The numbers that follow are not calculations or measurements: all are machine-learned estimates of what the specified method would give. Some random noise has been added.

Going by surrogate HSE06, the binding energy for a single Fe atom replacing Ge and one Ga atom in place of a host Si atom on neighbouring sites in SiGe (remark: all defects neutral) should be -0.1 eV.
Within surrogate HSE06, the interstitial detachment energy (cost of moving the added interstitial far from the cluster, all species neutral) for an extra Li atom between lattice sites held at a vacancy decorated with two Bi on adjacent substitutional sites in Ge (Fd-3m) comes to 1.31 eV.
At the surrogate HSE06 level, the binding energy (drop in energy from two distant neutral defects to one neutral pair) for Ta at an interstitial site and the W_i defect side by side in SiGe (F-43m) is 0.84 eV.
The trap binding energy (last interstitial only, all species neutral, positive if trapped) that surrogate HSE06 assigns to Ti at an interstitial site trapped by the Zn2V cluster in Si is about 2.6 eV.
What does surrogate HSE06 give for the incremental binding energy (separate cluster and interstitial minus the combined complex, all neutral) of a vacancy whose nearest neighbours include four In in Ge (Fd-3m) after capturing an extra B atom between lattice sites? 2.3 eV.
Surrogate HSE06 predicts the association energy (energy released on pairing, with all species neutral) for a pair of adjacent defects in SiGe (F-43m) comprising one P atom in place of a host Si atom and Sb at a site normally held by Ge to be 0.5 eV.
For reference, the surrogate HSE06 sequential binding energy (energy with which the preformed neutral cluster holds one further neutral interstitial) for the complex formed when a single Zn interstitial joins the vacancy-centred Ga4V cluster in Ge (Fd-3m) is about 3.3 eV.
This section concerns the Cr interstitial trapped by a vacancy with two Si on neighbouring lattice sites in Ge (remark: all defects neutral), whose stepwise interstitial binding energy in surrogate HSE06 is 3.7 eV.
For the nearest-neighbour pair of interstitial O and the Y_Si substitutional defect in SiGe, ordered as zinc blende (the real alloy is random), the surrogate HSE06 binding energy (drop in energy from two distant neutral defects to one neutral pair) is 1.6 eV.
In the case of the first-neighbour pair formed by N at an interstitial site and As on the Ge sublattice in germanium, the neutral complex binding energy from surrogate HSE06 is about 0.9 eV.
With exchange and correlation described by surrogate HSE06, the neutral-pair binding energy (positive when the pair is more stable than its separate neutral parts) for Br at a site normally held by Ge directly beside the Cu_Ge substitutional defect in SiGe is 1.56 eV.
Evaluating the interstitial trapping energy for one Pt atom in an interstitial position trapped by a single PV defect in Ge (Fd-3m) (remark: all defects neutral) with surrogate HSE06 gives about 4.2 eV.
Question: For one Sb atom in place of a host Si atom and Pd on the Si sublattice on neighbouring sites in SiGe, what is the neutral-pair binding energy in surrogate HSE06? Answer: about 1.41 eV.
The association energy (energy released on pairing, with all species neutral) that surrogate HSE06 assigns to the nearest-neighbour pair of one N atom in an interstitial position and interstitial Zr in Si (Fd-3m) is 1.89 eV.
For an interstitial Cu atom immediately neighbouring W at a site normally held by Si in SiGe, ordered as zinc blende (the real alloy is random), the neutral-pair binding energy expected from surrogate HSE06 is 1.4 eV.
For Ge with Si on a host lattice site sitting right next to one Li atom in an interstitial position, the defect binding energy (pair and separate parts all uncharged, positive means bound) expected from surrogate HSE06 is 0.23 eV.
Based on surrogate HSE06, the pairing energy (isolated neutral defects minus neutral pair, positive if bound) for the 1NN complex of the S-on-Ge substitution with the Co_i defect in SiGe, ordered as zinc blende (the real alloy is random) is estimated at about 1.19 eV.
In this work, the defect-pair binding energy (all species neutral, positive for attraction) for Ta substituting for Si in the first coordination shell of As on the Si sublattice in SiGe, ordered as zinc blende (the real alloy is random) at the surrogate HSE06 level is 0.4 eV.
